ML-DFT-r2SCAN gives the Ni₁₇La₇ (1 0 0) surface in C2 a specific surface energy of 1.19 J/m2. ML-r2SCAN+rVV10 predicts that ZrSiS/single-layer ZrNCl has an unrelaxed separation energy per unit area of 0.24 J/m2. ML-DFT-PBEsol gives Mo₅V₃Ti₂Sc₂B₈C₄ in Amm2 a G of 189 GPa. ML-r2SCAN with HSE06's shift gives As₂₈Ge₃₇Te₃₅ glass (remark: a learned potential made the glass; this method failed a lab check) a predicted Tauc-plot optical bandgap of 0.45 eV. ML-r2SCAN+U predicts that V₂In₄O₉ in P3̄c1 has a hole effective mass of 7.3 m0. ML-DFT-HSE06 predicts that AuNaF₄ in C2/c has an ε_∞ of 2.35. ML-DFT-r2SCAN predicts that CsK7Se4 in P4/mmm has an electron effective mass m* of 0.36 m0. ML-r2SCAN+rVV10 gives bilayer BiS2 (remark: this method failed a lab check) a reversible work of separation per unit interface area of 0.374 J/m2. ML-DFT-r2SCAN predicts that Ta₂O₅-ZrO₂-HfO₂-Lu₂O₃ glass (29.9 mol% ZrO₂, 20.9 mol% HfO₂ and 9.7 mol% Lu₂O₃, balance Ta₂O₅) (remark: a learned potential made the glass) has a static relative permittivity of 18.9. ML-DFT-r2SCAN predicts that V12Ge3Sb in Pmmm has an E_form of -0.34 eV atom⁻¹. ML-r2SCAN+rVV10 with HSE06 band edges gives Mo(110) in contact with LaGaO₃(010) a φ_Bn of 2.11 eV. ML-DFT-r2SCAN gives a TiRu contact on Si(001), with Ir segregated at the interface an interface energy per unit area of 0.63 J/m2.